Estimates, from a fitted model

Columns: ML-estimated tensile modulus [GPa]; ML-estimated thermal conductivity k [W/(m K)]
Al5Ni4Pt0.8Au0.2 182 42
Hf2.58Ni2Sn0.42 182 12
Ta4HfO5 313 13
Al12Cr 127 27
Ta5GeB2 386 26
ZnY4Al5 117 13
Ti0.55Ta0.4048Nb0.0352V0.01C 512 26
Ba2NaGe2Al 49.3 0.9